Task: estimate the ML-r²SCAN+rVV10 result for a-(In₂O₃)₀.₃₀₄(Al₂O₃)₀.₁₇₈(ZnO)₀.₃₁₁(SiO₂)₀.₂₀₇ (remark: a learned potential made the glass).
Answer: gravimetric density 5.13 g/cc

Q: What does ML-r2SCAN give for Fe₆₂Cr₄Y₄C₃₀ amorphous alloy (at.%) (remark: a learned potential made the glass)?
A: The gravimetric density is 6.88 g/cc.

Task: estimate the ML-r²SCAN+rVV10 result for a-(SnO₂)₀.₇₅₆(GeO₂)₀.₁₁₄(ZnO)₀.₀₉₃(Al₂O₃)₀.₀₃₆ (remark: a learned potential made the glass).
Answer: gravimetric density 6.14 g/cc

Task: estimate the ML-r²SCAN+rVV10 result for a-In₂₂Te₇₀S₈ (at.%) (remark: a learned potential made the glass).
Answer: gravimetric density 5.63 g/cc

Task: estimate the ML-r²SCAN+rVV10 result for amorphous P oxynitride with 81% N (remark: a learned potential made the glass).
Answer: gravimetric density 3.00 g/cc

Q: What does ML-r²SCAN+rVV10 give for a-(WO₃)₀.₅₅(ZrO₂)₀.₃₅(PbO)₀.₁ (remark: a learned potential made the glass)?
A: The gravimetric density is 5.83 g/cc.

Q: What does ML-r²SCAN+rVV10 give for a-(Y₂O₃)₀.₇₇(SiO₂)₀.₂₃ (remark: a learned potential made the glass)?
A: The gravimetric density is 4.88 g/cc.

Q: What does ML-r²SCAN+rVV10 give for a-Al₀.₅₃La₀.₂₆Zr₀.₂₁O₁.₂₄₈N₀.₂₃₈ (remark: a learned potential made the glass)?
A: The gravimetric density is 4.68 g/cc.

Task: estimate the ML-r²SCAN+rVV10 result for amorphous La57Ag35P8 oxide (remark: a learned potential made the glass).
Answer: gravimetric density 6.45 g/cc

Task: estimate the ML-r²SCAN+rVV10 result for amorphous Sn34Se51S15 (remark: a learned potential made the glass).
Answer: gravimetric density 4.91 g/cc

Q: What does ML-r²SCAN+rVV10 give for a-(PbO)₀.₅₉(SnO₂)₀.₄₁ (remark: a learned potential made the glass)?
A: The gravimetric density is 7.50 g/cc.

Q: What does ML-r²SCAN+rVV10 give for a-(GeO₂)₀.₅₅₁(Ta₂O₅)₀.₂₆₁(In₂O₃)₀.₁₈₈ (remark: a learned potential made the glass)?
A: The gravimetric density is 6.21 g/cc.

Q: What does ML-r²SCAN+rVV10 give for a-(TiO₂)₀.₄₁(GeO₂)₀.₃₂(SiO₂)₀.₂₇ (remark: a learned potential made the glass)?
A: The gravimetric density is 3.28 g/cc.

Q: What does ML-r²SCAN+rVV10 give for a-In₂₅Se₇₅ (at.%) (remark: a learned potential made the glass)?
A: The gravimetric density is 5.08 g/cc.

Q: What does ML-r²SCAN+rVV10 give for a-(Al₂O₃)₀.₂₆₇(SiO₂)₀.₄₄(TiO₂)₀.₂₂₇(Nb₂O₅)₀.₀₆₇ (remark: a learned potential made the glass)?
A: The gravimetric density is 3.06 g/cc.

Task: estimate the ML-r2SCAN result for amorphous Fe72Si23P5 (remark: a learned potential made the glass).
Answer: gravimetric density 6.80 g/cc

Task: estimate the ML-r²SCAN+rVV10 result for a-Ga₆Te₈₀Se₁₄ (at.%) (remark: a learned potential made the glass).
Answer: gravimetric density 5.53 g/cc

Q: What does ML-r²SCAN+rVV10 give for a-(SiO₂)₀.₅₁₃(MgO)₀.₄₄(Nb₂O₅)₀.₀₄₇ (remark: a learned potential made the glass)?
A: The gravimetric density is 2.97 g/cc.

Task: estimate the ML-r²SCAN+rVV10 result for amorphous Si59Ti21La20 oxide (remark: a learned potential made the glass).
Answer: gravimetric density 3.52 g/cc

Q: What does ML-r²SCAN+rVV10 give for amorphous Ta37Se48S15 (remark: a learned potential made the glass)?
A: The gravimetric density is 8.11 g/cc.

Task: estimate the ML-r²SCAN+rVV10 result for a-(Na₂O)₀.₃₂(B₂O₃)₀.₂₈(SiO₂)₀.₄ (remark: a learned potential made the glass).
Answer: gravimetric density 2.24 g/cc

Q: What does ML-r2SCAN give for amorphous Fe77Ni12P6Cu5 (remark: a learned potential made the glass)?
A: The gravimetric density is 7.68 g/cc.

Task: estimate the ML-r²SCAN+rVV10 result for amorphous In55K29Al16 oxide (remark: a learned potential made the glass).
Answer: gravimetric density 5.12 g/cc

Q: What does ML-r²SCAN+rVV10 give for a-(HfO₂)₀.₅₄₁(SiO₂)₀.₃₅₄(La₂O₃)₀.₁₀₅ (remark: a learned potential made the glass)?
A: The gravimetric density is 6.54 g/cc.

Q: What does ML-r²SCAN+rVV10 give for a-(ZnO)₀.₇₆₇(In₂O₃)₀.₀₉₉(Ga₂O₃)₀.₀₆₄(MgO)₀.₀₇ (remark: a learned potential made the glass)?
A: The gravimetric density is 5.66 g/cc.

Q: What does ML-r²SCAN+rVV10 give for a-Si₀.₇₄Ca₀.₁₄Al₀.₁₂O₀.₅₇N₀.₈₂ (remark: a learned potential made the glass)?
A: The gravimetric density is 2.89 g/cc.

Q: What does ML-r²SCAN+rVV10 give for a-Ca₂₈Si₉Te₂₁Se₄₂ (at.%) (remark: a learned potential made the glass)?
A: The gravimetric density is 4.13 g/cc.

Q: What does ML-r²SCAN+rVV10 give for a-Ge₂₁Te₃₀Se₄₉ (at.%) (remark: a learned potential made the glass)?
A: The gravimetric density is 4.67 g/cc.

Q: What does ML-r²SCAN+rVV10 give for amorphous As87Mg13 oxynitride with 59% N (remark: a learned potential made the glass)?
A: The gravimetric density is 4.35 g/cc.

Task: estimate the ML-r²SCAN+rVV10 result for a-(B₂O₃)₀.₄₄₄(MgO)₀.₄₁₃(Al₂O₃)₀.₁₄₃ (remark: a learned potential made the glass).
Answer: gravimetric density 2.44 g/cc

Q: What does ML-r²SCAN+rVV10 give for a-Ag₂₃Nb₁₃Si₄₆S₁₈ (at.%) (remark: a learned potential made the glass)?
A: The gravimetric density is 5.24 g/cc.

Task: estimate the ML-r²SCAN+rVV10 result for a-As₁₁Sb₇Se₈₂ (at.%) (remark: a learned potential made the glass).
Answer: gravimetric density 4.45 g/cc